Compound; Symmetry; Method; Result
RbPdCrF6; P3, trigonal; ML-r2SCAN+U; mean electron mass 14.7 m_e
amorphous lanthanum aluminum silicon oxide (Al/(La+Al+Si) = 0.3, Si/(La+Al+Si) = 0.19); -; an ML model of a learned potential; density 4.76 g/cm³